Surrogate-model predictions

TiB2 (10-12) on a CuRhO2 (01-12) substrate
functional: surrogate r2SCAN+rVV10
remark: this method failed a lab check: work of separation
ideal work of separation (W_sep): 3.53 J/m^2

Hf-terminated SrHfO3 (010) covered by CuZn (110)
functional: surrogate r2SCAN+rVV10
remark: this method failed a lab check: a work of adhesion's change between two substrates
separation work: 1.13 J/m^2

SrPd2 (111) on a ThIr5 (0001) substrate
functional: surrogate r2SCAN+rVV10
ideal work of separation (W_sep): 3.52 J/m^2

Pt2Si (100) on a LaInO3 (100) substrate
functional: surrogate r2SCAN+rVV10
remark: this method failed a lab check: work of separation
ideal work of separation (W_sep): 1.65 J/m^2

TaC (100) on a Mg2Si (111) substrate
functional: surrogate r2SCAN+rVV10
remark: this method failed a lab check: work of separation
ideal work of separation (W_sep): 1.04 J/m^2

Ag2BaGeS4 (001) on a BeSiN2 (010) substrate
functional: surrogate r2SCAN+rVV10
ideal work of separation (W_sep): 1.08 J/m^2

Li(110) on LaAlO3(11−20) (rhombohedral perovskite structure)
functional: surrogate r2SCAN+rVV10
remark: this method failed a lab check: a work of adhesion's change between two substrates
separation work: 1.31 J/m^2

MoO2 (010) covered by Zn (0001)
functional: surrogate r2SCAN+rVV10
remark: this method has passed no lab check, and failed one on pairs that react
separation work: 0.67 J/m^2

LaB6 (111) covered by Au (111)
functional: surrogate r2SCAN+rVV10
remark: this method has passed no lab check, and failed one on pairs that react
separation work: 1.41 J/m^2

CaZn2P2 (10-11) on a La2O2Te (102) substrate
functional: surrogate r2SCAN+rVV10
ideal work of separation (W_sep): 0.7 J/m^2

C2/m GaTe(20-1) on Fm-3m AgBr(110)
functional: surrogate r2SCAN+rVV10
ideal work of separation (W_sep): 0.32 J/m^2

PbF2 (110) on a CdSnP2 (101) substrate
functional: surrogate r2SCAN+rVV10
ideal work of separation (W_sep): 0.58 J/m^2

Im-3m Na(110) on 4H SiC(11-20)
functional: surrogate r2SCAN+rVV10
remark: this method failed a lab check: work of separation
ideal work of separation (W_sep): 1.18 J/m^2

Fd-3m LiZn(111) on P42/mnm SnO2(101)
functional: surrogate r2SCAN+rVV10
remark: this method failed a lab check: work of separation
ideal work of separation (W_sep): 2.55 J/m^2

HfSiS (001) on a MgTiO3 (10-14) substrate
functional: surrogate r2SCAN+rVV10
remark: this method failed a lab check: work of separation
ideal work of separation (W_sep): 0.39 J/m^2

Ti5Al2C3 (0001) on an InF3 (0001) substrate
functional: surrogate r2SCAN+rVV10
remark: this method failed a lab check: work of separation
ideal work of separation (W_sep): 5.26 J/m^2

Ta2AlC (0001) on a ZrAl3 (101) substrate
functional: surrogate r2SCAN+rVV10
ideal work of separation (W_sep): 4.08 J/m^2

YB2 (10-11) on a WTe2 (001) substrate
functional: surrogate r2SCAN+rVV10
ideal work of separation (W_sep): 1.03 J/m^2

hexagonal MoTe2 (0001) on a K2Se (111) substrate
functional: surrogate r2SCAN+rVV10
ideal work of separation (W_sep): 0.24 J/m^2

TiRe (100) on a LaAsTe (101) substrate
functional: surrogate r2SCAN+rVV10
remark: this method failed a lab check: work of separation
ideal work of separation (W_sep): 2.04 J/m^2

Al (100) on an YSi (010) substrate
functional: surrogate r2SCAN+rVV10
ideal work of separation (W_sep): 1.79 J/m^2

LuMg (100) on an AgBr (100) substrate
functional: surrogate r2SCAN+rVV10
remark: this method failed a lab check: work of separation
ideal work of separation (W_sep): 2.4 J/m^2

Pm-3m BaNbO3(100) on R-3m CuAlO2(01-12)
functional: surrogate r2SCAN+rVV10
remark: this method failed a lab check: work of separation
ideal work of separation (W_sep): 1.6 J/m^2

P42/mnm MoO2(101) on I4/mcm Nb5Ge3(101)
functional: surrogate r2SCAN+rVV10
ideal work of separation (W_sep): 3.38 J/m^2